# ML estimates for possibly hypothetical materials (not calculations)

ML-r²SCAN run on Mg₇Be₈GaS₁₆ (P2) finished: orientation-averaged linear expansion coefficient α(300 K) = 7.0 ×10⁻⁶ K⁻¹
ML-r²SCAN run on KF (Pm3̄m) finished: orientation-averaged linear expansion coefficient α(300 K) = 32.7 ×10⁻⁶ K⁻¹
ML-r²SCAN run on PtIn₂ (Fm3̄m) finished: orientation-averaged linear expansion coefficient α(300 K) = 12.0 ×10⁻⁶ K⁻¹
ML-r2SCAN, quasi-harmonic to first order run on YNi₄Zn₈ (I4/mmm) finished: direction-averaged linear expansion coefficient αL(300 K) computed with the r2SCAN functional = 15.1 ×10⁻⁶ K⁻¹
ML-r2SCAN, quasi-harmonic to first order run on Mg₃Pt₃Al₂ (F4̄3m) finished: direction-averaged linear expansion coefficient αL(300 K) computed with the r2SCAN functional = 11.7 ×10⁻⁶ K⁻¹
ML-r2SCAN, quasi-harmonic to first order run on La3Y6TiGa3Si2O24 (P31c) finished: direction-averaged linear expansion coefficient αL(300 K) computed with the r2SCAN functional = 8.5 ×10⁻⁶ K⁻¹
ML-r2SCAN, quasi-harmonic to first order run on Rb2AuBrF8 (Immm) finished: direction-averaged linear expansion coefficient αL(300 K) computed with the r2SCAN functional = 31.4 ×10⁻⁶ K⁻¹
ML-r²SCAN run on BaAgAs (P6₃/mmc) finished: orientation-averaged linear expansion coefficient α(300 K) = 15.0 ×10⁻⁶ K⁻¹
ML-r2SCAN, quasi-harmonic to first order run on Zn2Ta2O7 (Fd-3m) finished: direction-averaged linear expansion coefficient αL(300 K) computed with the r2SCAN functional = 9.9 ×10⁻⁶ K⁻¹
ML-r2SCAN, quasi-harmonic to first order run on CoIr₂Zn (Cm) finished: direction-averaged linear expansion coefficient αL(300 K) computed with the r2SCAN functional = 9.1 ×10⁻⁶ K⁻¹
ML-r²SCAN run on Ti₂TaGe (P4/mmm) finished: orientation-averaged linear expansion coefficient α(300 K) = 7.7 ×10⁻⁶ K⁻¹
ML-r²SCAN run on ZrO(CO3) (P21/c) finished: orientation-averaged linear expansion coefficient α(300 K) = 5.9 ×10⁻⁶ K⁻¹
ML-r2SCAN+rVV10 run on SrPb₂Hf₂S₇ (Cmc2₁) finished: orientation-averaged linear expansion coefficient α(300 K) = 11.0 ×10⁻⁶ K⁻¹
ML-r2SCAN, quasi-harmonic to first order run on Ca2Rh3As3 (Immm) finished: direction-averaged linear expansion coefficient αL(300 K) computed with the r2SCAN functional = 12.6 ×10⁻⁶ K⁻¹
ML-r2SCAN, quasi-harmonic to first order run on KYZnGa₂O₆ (C2/c) finished: direction-averaged linear expansion coefficient αL(300 K) computed with the r2SCAN functional = 7.8 ×10⁻⁶ K⁻¹
ML-r2SCAN, quasi-harmonic to first order run on L12 Ni₃Si finished: direction-averaged linear expansion coefficient αL(300 K) computed with the r2SCAN functional = 11.1 ×10⁻⁶ K⁻¹